Surrogate-model predictions

We ran estimated r²SCAN+rVV10 on P6/mmm YSi2(10-10) on R-3m RbPrSe2(10-14) (remark: this method failed a lab check: work of separation) and found that its work of separation is 0.59 J/m2. We ran estimated r²SCAN+rVV10 on P-62m Pt2Ge(10-10) on P213 RuGe(100) (remark: this method failed a lab check: work of separation) and found that its work of separation is 3.09 J/m2. When MoP(0001) on a ZnSe(110) substrate is calculated with estimated r²SCAN+rVV10 (remark: this method failed a lab check: work of separation), the work of separation is 2.58 J/m2. We ran estimated r²SCAN+rVV10 on hexagonal NbN(10-12) on a SnTe(100) substrate (remark: this method failed a lab check: work of separation) and found that its work of separation is 2.45 J/m2.